Estimates from a network trained on simulations for materials that may not exist (not calculations).

Calculations on Pd(NH3)2Se4 in P2_1 with ML-r2SCAN+rVV10 yield a predicted bandgap volume deformation potential α_V of 1.9 eV. Calculations on Cd4Ga6O12Te in I-43m with ML-DFT (r2SCAN) yield a predicted bandgap volume deformation potential α_V of -4.3 eV. Calculations on Mg6Mn4Fe7Ir3O26 in P2_1/c with ML-r2SCAN+U yield a predicted bandgap volume deformation potential α_V of 1.7 eV. Calculations on RbCoMn2O6 in P-31m with ML-r2SCAN+U yield a predicted bandgap volume deformation potential α_V of -0.5 eV.